Machine-learning estimates, not calculations

Q: What does surrogate DFT-HSE06 give for an As–Ca defect pair (AsO–CaHf) in m-hafnia (remark: shallow levels aren't counted)?
A: The ε(3+/+) − Ev is 2.18 eV.

Task: estimate the ML-DFT-HSE06 result for an Ag–C defect pair (AgHf–CO) in HZO (HfZrO4) (Pc) (modeled as an ordered alloy).
Answer: binding energy of the complex (> 0 is attractive) for EF at the CBM -0.89 eV

Q: What does ML-estimated DFT-HSE06 give for a vacancy–O defect pair (Vac_Al–O_i) in alpha-aluminum oxide (R-3c)?
A: The binding energy of the complex (> 0 is attractive) for (Vac_Al-O_i)^{5-} formed from Vac_Al^{3-} + O_i^{2-} is -1.02 eV.

Q: What does estimated DFT-HSE06 give for a Re–vacancy defect pair (ReZr–VZr) in m-zirconium dioxide?
A: The binding energy of the complex (> 0 is attractive) for (Re_Zr-Vac_Zr)^{2+} formed from Re_Zr^{3+} + Vac_Zr^{-} is 1 eV.

Task: estimate the ML-predicted DFT-HSE06 result for an As–H defect pair (As_N–H_i) in wurtzite aluminum nitride.
Answer: binding energy of the complex (> 0 is attractive) for (As_N-H_i)^{2+} formed from As_N^{+} + H_i^{+} -0.18 eV

Task: estimate the surrogate DFT-HSE06 result for a La–Mn defect pair (LaB–MnB) in h-boron nitride (P63/mmc).
Answer: binding energy of the complex (> 0 is attractive) for (La_B-Mn_B)^{2-} formed from La_B^{-} + Mn_B^{-} 0.46 eV

Q: What does estimated DFT-HSE06 give for a Be vacancy defect adjacent to interstitial vanadium in wurtzite beryllia (P63mc)?
A: The binding energy of the complex (> 0 is attractive) for EF at midgap is 4.18 eV.

Task: estimate the ML-predicted DFT-HSE06 result for vacancy-assisted diffusion of substitutional As on O sites in rutile stannic oxide (charge state +1).
Answer: migration barrier 2.55 eV

Task: estimate the ML-predicted DFT-r2SCAN result for Ar hopping between interstitial positions in ordered crystalline IGZO (charge state 0).
Answer: migration barrier 0.98 eV

Task: estimate the ML-predicted DFT-r2SCAN result for vacancy-assisted diffusion of substitutional Li on Ni sites in fcc nickel.
Answer: migration barrier 1.08 eV

Q: What does ML-DFT-HSE06 give for vanadium hopping between interstitial positions in zinc blende cadmium telluride (charge state +2)?
A: The migration barrier is 1.03 eV.

Q: What does ML-estimated DFT-HSE06 give for a Na–O defect pair (Na_i–O_i) in diamond cubic silicon (Fd-3m)?
A: The binding energy of the complex (> 0 is attractive) for (Na_i-O_i)^{+} formed from Na_i^{+} + O_i^{0} is 0.35 eV.

Task: estimate the estimated DFT-HSE06 result for a C–H defect pair (C_In–H_i) in bixbyite indium(III) oxide.
Answer: binding energy of the complex (> 0 is attractive) for (C_In-H_i)^{+} formed from C_In^{+} + H_i^{+} + e⁻ 1.24 eV

Task: estimate the ML-predicted DFT-HSE06 result for a Sr–Li defect pair (Sr_Ca–Li_i) in cubic calcium fluoride (remark: shallow levels aren't counted).
Answer: ε(+/−) − Ev 8.89 eV

Task: estimate the estimated DFT-HSE06 result for a P–vacancy defect pair (PN–VSi) in beta-silicon nitride.
Answer: binding energy of the complex (> 0 is attractive) for (P_N-Vac_Si)^{2+} formed from P_N^{2+} + Vac_Si^{0} 8.12 eV

Q: What does ML-predicted DFT-HSE06 give for a Ca–Te defect pair (CaGa–TeN) in wurtzite gallium(III) nitride (P63mc)?
A: The binding energy of the complex (> 0 is attractive) for neutral defects is 3.29 eV.

Task: estimate the ML-estimated DFT-HSE06 result for Fe replacing C adjacent to interstitial vanadium in 4H-silicon carbide (P63mc) (remark: shallow levels aren't counted).
Answer: ε(0/−) − Ev 2.58 eV

Task: estimate the ML-predicted DFT-HSE06 result for Ga on Ti's site next to Mo on Sr's site in tetragonal SrTiO3 (I4/mcm) (remark: shallow levels aren't counted).
Answer: ε(4+/3+) − Ev 0.11 eV

Q: What does surrogate DFT-HSE06 give for Mg on Ga's site next to interstitial F in zinc-blende GaP (F-43m)?
A: The binding energy of the complex (> 0 is attractive) for EF at the VBM is 0.89 eV.

Task: estimate the ML-predicted DFT-HSE06 result for a Ge–N defect pair (Ge_Ga–N_i) in beta-gallium(III) oxide (remark: shallow levels aren't counted).
Answer: Ec − ε(3+/2+) 3.27 eV

Task: estimate the ML-DFT-HSE06 result for O on Si's site next to interstitial F in α-quartz SiO2 (P3221).
Answer: binding energy of the complex (> 0 is attractive) for (O_Si-F_i)^{-} formed from O_Si^{0} + F_i^{-} 1.73 eV

Q: What does ML-DFT-r2SCAN give for Pt hopping between interstitial positions in tetragonal stannous oxide (charge state 0)?
A: The migration barrier is 0.91 eV.

Q: What does estimated DFT-HSE06 give for a Sn–vacancy defect pair (SnMo–VS) in 2H-molybdenum disulphide (remark: shallow levels aren't counted)?
A: The ε(0/−) − Ev is 0.14 eV.

Task: estimate the ML-DFT-HSE06 result for a Ca–N defect pair (CaIn–NP) in zinc blende indium(III) phosphide.
Answer: binding energy of the complex (> 0 is attractive) for neutral defects 0.54 eV

Q: What does surrogate DFT-HSE06 give for a S–Cr defect pair (S_O–Cr_i) in wurtzite zinc(II) oxide (remark: shallow levels aren't counted)?
A: The ε(+/0) − Ev is 2.38 eV.

Q: What does surrogate DFT-HSE06 give for a B–Ga defect pair (BSi–GaSi) in zircon-type hafnium orthosilicate?
A: The binding energy of the complex (> 0 is attractive) for (B_Si-Ga_Si)^{+} formed from B_Si^{+} + Ga_Si^{0} is 0.84 eV.

Q: What does ML-DFT-HSE06 give for Ru migration by the interstitial mechanism in TiO2 (I41/amd) (anatase, charge +1)?
A: The migration barrier is 1.39 eV.

Q: What does ML-estimated DFT-HSE06 give for a S–Zr defect pair (SAs–ZrGa) in CuAu-I ordered InGaAs2 (P-4m2) (modeled as an ordered alloy) (remark: shallow levels aren't counted)?
A: The ε(2+/0) − Ev is 0.48 eV.

Task: estimate the ML-estimated DFT-HSE06 result for vacancy-assisted diffusion of substitutional Cl on O sites in zircon-type ZrSiO4 (charge state +3).
Answer: migration barrier 2.74 eV

Task: estimate the surrogate DFT-HSE06 result for a Be–Cd defect pair (BeMg–CdMg) in rock salt magnesia.
Answer: binding energy of the complex (> 0 is attractive) for (Be_Mg-Cd_Mg)^{2+} formed from Be_Mg^{+} + Cd_Mg^{+} 0.13 eV

Task: estimate the estimated DFT-HSE06 result for a Li–P defect pair (LiY–PY) in cubic yttria (Ia-3).
Answer: binding energy of the complex (> 0 is attractive) for (Li_Y-P_Y)^{4-} formed from Li_Y^{2-} + P_Y^{2-} -0.41 eV